Compound  Symmetry  System  Method  Remark  Result
LiTlBaMgCrO4(AsO4)(PO4)  P-3, no. 147  (2 -1 0) surface  ML-DFT (r2SCAN)  -  valence band maximum below the vacuum level 7.14 eV
Ba12PtAu6  P41  -  ML-DFT (r2SCAN)  -  predicted band-gap energy 0.00 eV
junction between In0.1875Al0.625Ga0.1875N and Ga0.125Al0.875N, (0001) orientation, at the in-plane lattice constant of GaN  -  -  ML-HSE06 + spin-orbit coupling  this method failed a lab check  conduction-band edge of the second layer above that of the first layer 1.00 eV
NbZnGe  Fdd2  (011) surface  ML-DFT (r2SCAN)  -  work function Φ 4.35 eV
Ca3GdZr2N6  C2/m, no. 12  -  ML-DFT (r2SCAN)  -  predicted band-gap energy 0.00 eV
Sr(111)/Ti5Si3(10−10)  -  -  ML-r2SCAN+rVV10  this method failed a lab check  interfacial work of separation 1.81 J m⁻²
BaAgZnGaTe4  I-4, no. 82  -  ML-r2SCAN+rVV10  -  formation enthalpy -0.76 eV atom⁻¹
HfNi3Zn9  C2/m  -  ML-DFT (r2SCAN)  -  plasma frequency ω_p 4.01 eV
BaAgSbSe3  P21/m  -  ML-r2SCAN and r2SCAN+rVV10  -  clamped-ion dielectric permittivity ε(∞) 9.6
Zr2Ni4GaSb  P-3m1  (01-11) surface  ML-DFT (r2SCAN)  -  work function Φ 3.83 eV
RbLaSnTe3  P21/m  -  ML-r2SCAN+rVV10  -  formation enthalpy -1.22 eV atom⁻¹
amorphous SiO2–HfO2 dielectric stack incorporating a layer of Eu–La–O with cation fractions of 50% Eu and 50% La  -  -  ML-DFT (r2SCAN)  a learned potential made the glass; this method failed a lab check; the HfO2 is largely crystalline  shift in threshold voltage -0.547 V